These calculated values have been blurred a little, so none is exact

Migration of interstitial He in InGaZnO4 in P2/m (ordered crystalline, charge 0) was studied in approximate r2SCAN, where its migration barrier (along [0 1 0]) equals 1.28 eV.
A Nb_Zr substitution paired with the zirconium vacancy in monoclinic ZrO2 in P21/c was studied in approximate HSE06 (remark: v_Zr can rearrange into a lower defect), where its binding energy of the pair in charge state -3 equals 1.34 eV.
Within approximate HSE06, Sr on the Hf site beside La in place of one Hf atom in Hf0.5Zr0.5O2 in hafnia's polar orthorhombic form, with Hf and Zr in alternate (001) planes (remark: the host may rearrange around La_Hf–Sr_Hf(-1)) is found to have a E_C − ε(0/-1) of 4.6 eV.
The V_N defect immediately neighbouring a single Sc atom replacing Al in w-AlN was studied in approximate HSE06, where its transition level above valence band (+1/0) equals 3.47 eV.
Within approximate HSE06, a nearest-neighbor pair of a V_Ga vacancy and a C atom occupying an As site in zinc-blende GaAs (remark: C_As–v_Ga can rearrange into a lower defect) is found to have a thermodynamic -2/-3 level above the valence band of 1.11 eV.
Within approximate HSE06, C on the Al sublattice and N on the O sublattice on neighbouring sites in α-Al2O3 (remark: C_Al–N_O(-4) has rearranged away from the named sites; C_Al–N_O(-4) may not be converged; the host may rearrange around C_Al–N_O(-4); the host may rearrange around C_Al(-3)) is found to have a fixed-charge binding energy (q = -4) of -0.52 eV.
Within approximate HSE06, Sc on the Hf sublattice and a single Sc atom replacing Hf on neighbouring sites in monoclinic HfO2 is found to have a binding energy (Fermi level at the conduction band's bottom) of -0.26 eV.
Within approximate HSE06, the S_O-Zr_Si pair in α-quartz SiO2 in P3221 is found to have a binding energy for S_O(0) + Zr_Si(0) → S_O–Zr_Si(0) of 0.13 eV.